# Estimates from a network trained on simulations (not simulated directly)

crystal; theory; density [g/cm³]
amorphous Si63Al19Y18 oxide; an ML model of a learned potential; 2.8
a-Se0.51Te0.25Sb0.24; an ML model of a learned potential; 5.3
amorphous S87Sc13 oxynitride with 9% N; an ML model of a learned potential; 3.0
a-Si0.62Al0.26Y0.12O1.81; an ML model of a learned potential; 2.7